Values estimated by a neural network for possibly hypothetical materials (not simulated directly)

Formula	Symmetry	System	Functional	Remark	Result
O6Si2Sn	#5	-	ML-r2SCAN, quasi-harmonic to first order	-	mean linear thermal expansion coefficient at 300 K from r2SCAN 7.8 ×10⁻⁶ K⁻¹
TeTi2 (10-12)	#194	-	ML-r2SCAN meta-GGA	-	vacuum work function 3.69 eV
Ru	P63/mmc	dilute Y solute	ML-r2SCAN meta-GGA	-	enthalpy of solution from the pure element 1.63 eV
As6Ca5Sn2	#55	-	ML-HSEsol	without LO-TO splitting	maximum zone-center phonon frequency (no LO-TO splitting) 264 cm⁻¹
CaMn(BO3)2	R-3	neutral O vacancy, O-rich	ML-r2SCAN+U	-	E_f 3.44 eV
amorphous (SiO2)0.693(La2O3)0.176(Al2O3)0.131	-	-	ML-r2SCAN+rVV10	a learned potential made the glass	mass per unit volume 3.73 g/cm^3
interface of AgNbO3 with LaAl0.25In0.75O3, (001) orientation, at the in-plane lattice constant of SrTiO3	-	-	an ML model of a dielectric-dependent hybrid with spin–orbit coupling	this method failed a lab check	conduction band offset of the second layer with respect to the first layer 2.55 eV
amorphous Si0.92Ga0.08O0.674N0.858	-	-	ML-r2SCAN+rVV10	a learned potential made the glass	E-modulus 173 GPa
Ga2Se4Tl (110)	#126	-	ML-r2SCAN meta-GGA	-	E_surf 0.14 J m⁻²
Ge(110) covered by MgEr	-	-	ML-r2SCAN meta-GGA	-	interfacial energy -1.75 J m⁻²
AgBiOSe	P4/nmm	-	ML-HSE06 hybrid DFT	-	estimated band-gap energy 1.18 eV
amorphous Fe71Ca9Co14Ni6	-	-	ML-r2SCAN meta-GGA	a learned potential made the glass	formation energy 0.11 eV per atom
cubic CdS(110) contacted by Nb3Te(110)	-	-	ML-r2SCAN+rVV10 with HSE06 band edges	this method failed a lab check	Schottky barrier to the conduction band 0.08 eV
Si(001) covered by Ti2AlC, with segregated Pd	-	-	ML-r2SCAN meta-GGA	-	interfacial energy -0.16 J m⁻²
largely disordered Ir3La on amorphous HfSiO4	-	-	ML-r2SCAN meta-GGA	a learned potential made the glass	unrelaxed interfacial separation energy per unit area 2.19 J m⁻²
PdBi2/1L α-In2Se3 (octahedral In down)	-	-	ML-r2SCAN+rVV10	-	unrelaxed separation energy per unit area 0.49 J m⁻²